Estimated by a model fitted to DFT

[estimated HSE06] alpha-quartz SiO2 [P3221], Na on Si's site next to interstitial F (remark: shallow levels aren't counted): distance of the +2/+1 level below the conduction band = 7.31 eV
[ML-predicted HSE06] monoclinic HfO2, nearest-neighbour pair of the K interstitial and substitutional As on the O site (remark: shallow levels aren't counted): +6/+4 level below the conduction band minimum = 4.21 eV
[estimated HSE06] 4H-SiC, nearest-neighbour pair of Ca occupying one Si site and a single Ti atom replacing Si (remark: shallow levels aren't counted): distance of the 0/-1 level below the conduction band = 2.18 eV
[surrogate HSE06] h-BN [P63/mmc], nearest-neighbor pair of an yttrium atom occupying a boron site and nitrogen substituting for boron (remark: shallow levels aren't counted): distance of the -1/-2 level below the conduction band = 0.21 eV